Zn4(La2O4)(PO4)2·2H2O [#14]; ML-r2SCAN+rVV10; electron effective mass 0.51 m₀
AlN/In0.125Al0.5Ga0.375N on GaN(0001); ML-HSE06 + spin-orbit coupling (remark: this method failed a lab check); VBO (AlN relative to In0.125Al0.5Ga0.375N) -0.34 eV
Cu7Ti(BO3)6 [#148], at 300 K; ML-r²SCAN; isotopically pure lattice thermal conductivity 2.43 W/m·K
Ca4TeS3 [#12]; ML-r2SCANh; estimated E_g 2.47 eV
Ca5Sc2O8 [#12]; ML-HSE06; estimated E_g 5.18 eV
amorphous 60.6MgO-14.5B2O3-18.2ZnO-6.7P2O5 (mol%); ML-r²SCAN (remark: a learned potential made the glass); DC dielectric constant 8.2
LaCoNi9Ge2 [#221]; ML-r²SCAN; plasma frequency ω_p 2.38 eV
PtSi3As2 [#1]; ML-HSE06; ε_∞ 16.9
NiAg [Pm-3m], Ni and Ag on each other's sites, charge: 0; ML-r²SCAN; site-exchange energy for two neighboring atoms 0.08 eV
SiO2/HfO2 (amorphous, oxide dipole layer with La/Eu = 75/25); ML-r²SCAN (remark: a learned potential made the glass; this method failed a lab check; the HfO2 is largely crystalline); V_th shift -0.597 V
CoCu6 (10-10) [#166]; ML-r²SCAN; workfunction 4.63 eV
Hf2Hg4Zn [#123]; ML-r²SCAN; plasma frequency ω_p 4.79 eV
Ra7Ti8Te7PbO45 [#121]; ML-r²SCAN; estimated E_g 2.25 eV
ZrSe2(0001) [P-3m1] deposited on Sb2TeSe2(0001) [R3m]; ML-r2SCAN+rVV10 (remark: this method failed a lab check); W_sep 0.28 J m⁻²
CaMgGe [#129], Mg_Ge–Ge_Mg double antisite, charge: 0; ML-r²SCAN; site-exchange energy for two neighboring atoms 3.61 eV
monolayer InSe/NbN(100) interface; ML-r2SCAN+rVV10; W_ad (unrelaxed) 1.52 J m⁻²
CaPb2S3 [Immm], neutral S vacancy, S-rich; ML-r2SCAN+rVV10; formation enthalpy 3.21 eV
MgHgSn2P4 [#82]; ML-r²SCAN; ε_∞ 10.6
NbRh on InAlAs2(001); ML-r²SCAN; interfacial energy per unit area (γ_int) 0.57 J m⁻²
MgInAsTe (1 1 2) [#87], from the bulk band edges; ML-r2SCAN+rVV10; ionization potential (IP) 5.49 eV
calcium molybdate [#88], Pd-on-O substitution; ML-HSE06 (remark: further charges may be stable); (+/0) CTL above the VBM 2.94 eV
Sc3Co2Ga [#123]; ML-r²SCAN; bulk modulus K 95 GPa
amorphous Fe56B22Ta22; ML-r²SCAN (remark: a learned potential made the glass); ρ 10.46 g/cc
aluminum arsenate [#14]; ML-r²SCAN (remark: without LO-TO splitting); highest Γ-point phonon frequency 907 cm^-1
IrSn on c-BN(001); ML-r²SCAN; interfacial energy per unit area (γ_int) 4.63 J m⁻²
bilayer ReSeS; ML-r2SCAN+rVV10 (remark: this method failed a lab check); work of separation W_sep 0.333 J m⁻²
AgZn2InSe4 (0 0 1) [#121], from the bulk band edges; ML-r²SCAN; ionization potential (IP) 5.43 eV
HfTa3N6 [#11]; ML-r²SCAN; estimated E_g 0.00 eV
Na8Pd4TeS7 [#1], H interstitial; an ML model of the study of a defect (r2SCAN+rVV10, against HSE06's band edges) (remark: further charges may be stable); mid-gap defect formation energy in the most favourable chemical-potential limit 1.34 eV
C12H30IKN6O6 (01-12) [#148]; ML-r2SCAN+rVV10; ionization potential (IP) 5.19 eV
amorphous 63SiO2-37ZrO2 (mol%); ML-r2SCAN with HSE06's shift (remark: a learned potential made the glass; this method failed a lab check); estimated E_g (Tauc) 5.77 eV
CuPS [#62], H interstitial; an ML model of the study of a defect (r2SCAN, against HSE06's band edges) (remark: further charges may be stable); mid-gap defect formation energy in the most favourable chemical-potential limit 1.71 eV